Properties predicted by machine learning for materials that may not exist (not simulated directly)

ML-r2SCAN+rVV10 run on CrAsS₃ [No. 11] finished: average electron effective mass = 0.99 m_e
ML-HSE run on SrMg₈Cd₃S₁₂ (strontium magnesium cadmium sulfide) [No. 1] finished: electronic dielectric constant = 4.06
ML-r2SCAN+rVV10 run on Cd₂SiS₄ [No. 14], interchange of one Cd atom and one Si atom, charge: 0 finished: E_f (close antisite pair) = 2.70 eV
ML-r2SCAN+U run on Rb₂NaMnO₄ (rubidium sodium manganese oxide) [No. 70], (101) slab, from the bulk band edges finished: VBM depth below vacuum = 3.47 eV
ML-r2SCAN with HSE06 band edges run on ZrB12 on GaN(10-10) (remark: this method failed a lab check) finished: Schottky barrier height for electrons = 0.62 eV
ML-r2SCAN with HSE06 band edges run on Rh₂P contact to F-terminated diamond(001) (remark: this method failed a lab check) finished: Schottky barrier height for electrons = 1.56 eV
ML-r²SCAN run on Ti₂Cu₃ contact to Si(111), with segregated Pt finished: interfacial energy = -0.70 J m-2
ML-r2SCAN+rVV10 run on single-layer α-In₂Se₃ (octahedral In down)/PdTe₂ finished: unrelaxed work of adhesion = 0.33 J m-2
ML-r²SCAN run on BaY₂Si₃O₁₀ [No. 11], neutral oxygen-site vacancy, O-rich finished: defect formation enthalpy ΔHf = 5.85 eV
an ML model of a dielectric-dependent hybrid + spin-orbit coupling run on La0.5Bi0.5ScO3/SrZr0.5Ti0.5O3 on PrScO3(001) (remark: this method failed a lab check) finished: conduction band offset Ec(second layer) − Ec(first layer) = -0.19 eV
ML-r²SCAN run on ordered Mg₃Zr₂In₀.₅Ga₀.₅ [No. 164] finished: free-carrier plasma frequency = 2.63 eV
ML-r2SCAN+rVV10 run on single-layer h-BN/TiN(110) finished: unrelaxed work of adhesion = 0.73 J m-2
ML-HSE run on glassy Ta₂O₅-SiO₂-MgO (molar ratio 37:39.7:23.3) (remark: a learned potential made the glass) finished: predicted Eg (with band tails) = 4.86 eV
ML-r²SCAN run on YNbON₂ (11̄0) [No. 1] finished: VBM depth below vacuum = 5.16 eV
ML-HSE06 + spin-orbit coupling run on In0.4375Ga0.5625As/AlAs0.625Sb0.375 on GaP(001) (remark: this method failed a lab check) finished: conduction band offset Ec(second layer) − Ec(first layer) = -0.08 eV
ML-r2SCAN+rVV10 run on amorphous Ge26Ga36Te8S30 (remark: a learned potential made the glass) finished: mass density = 4.46 g cm⁻³